Output of a DFT surrogate for real and hypothetical materials.

According to an ML model of an optimally tuned hybrid, Eu2TiO5 (space group Pnma) has an estimated band gap of 3.7 eV.

According to ML-r²SCAN+U, BiFe(PO4)2 (space group P-3m1) has a hole mass of 2.3 m_e.